| formula | space group | theory | result |
|---|---|---|---|
| Ta6VCo5 | Cmmm | ML-DFT-r2SCAN | average sound speed v_avg 2.9 km/s |
| Ag3NbS4 | P-43m | ML-r2SCAN+rVV10 and r2SCAN | max. coupling kt² 0.2 % |
| ordered Ga0.5Al0.5Te | P-1 | ML-DFT-HSE06 | below-gap reflectance 0.22 |
| CsPd4Sb12 | Im-3 | ML-DFT-r2SCAN | wavelength of the reflectance dip 591 nm |